ML estimates for known or invented materials (not simulated directly):

We ran ML-r2SCAN+rVV10 on 91Ta2O5·9Al2O3 glass (remark: a learned potential made the glass) and found that its mass per unit volume is 7.19 g/cm^3.
When P8Te86Se6 glass is calculated with ML-r2SCAN+rVV10 (remark: a learned potential made the glass), the mass per unit volume is 5.51 g/cm^3.
We ran ML-r2SCAN+rVV10 on 29B2O3·47.7CaO·23.2SiO2 glass (remark: a learned potential made the glass) and found that its mass per unit volume is 2.59 g/cm^3.
When Sn10Se46S44 glass is calculated with ML-r2SCAN+rVV10 (remark: a learned potential made the glass), the mass per unit volume is 3.48 g/cm^3.
When amorphous Te74W26 oxide is calculated with ML-r2SCAN+rVV10 (remark: a learned potential made the glass), the mass per unit volume is 5.92 g/cm^3.
We ran ML-r2SCAN+rVV10 on amorphous Hf82Pb14Si4 oxide (remark: a learned potential made the glass) and found that its mass per unit volume is 9.01 g/cm^3.
When W0.73Mg0.27O1.129N0.887 glass is calculated with ML-r2SCAN+rVV10 (remark: a learned potential made the glass), the mass per unit volume is 7.07 g/cm^3.
We ran ML-r2SCAN+rVV10 on Ge26Si18Se35S21 glass (remark: a learned potential made the glass) and found that its mass per unit volume is 3.56 g/cm^3.
When Hf0.58K0.42O1.101N0.179 glass is calculated with ML-r2SCAN+rVV10 (remark: a learned potential made the glass), the mass per unit volume is 6.91 g/cm^3.
We ran ML-r2SCAN+rVV10 on amorphous La40Hf32Sc28 oxide (remark: a learned potential made the glass) and found that its mass per unit volume is 6.71 g/cm^3.
When 59.6B2O3·18.3Nb2O5·16.5SiO2·5.5La2O3 glass is calculated with ML-r2SCAN+rVV10 (remark: a learned potential made the glass), the mass per unit volume is 2.97 g/cm^3.
When Al0.63B0.17Zr0.12Si0.08O1.224N0.251 glass is calculated with ML-r2SCAN+rVV10 (remark: a learned potential made the glass), the mass per unit volume is 3.28 g/cm^3.
We ran ML-r²SCAN on non-crystalline Zr69Ge7Si24 (remark: a learned potential made the glass) and found that its mass per unit volume is 6.02 g/cm^3.
We ran ML-r²SCAN on non-crystalline Fe85Hf5P10 (remark: a learned potential made the glass) and found that its mass per unit volume is 7.95 g/cm^3.
We ran ML-r2SCAN+rVV10 on As19Te70S11 glass (remark: a learned potential made the glass) and found that its mass per unit volume is 5.29 g/cm^3.
We ran ML-r2SCAN+rVV10 on amorphous Si17Te48Se35 (remark: a learned potential made the glass) and found that its mass per unit volume is 4.56 g/cm^3.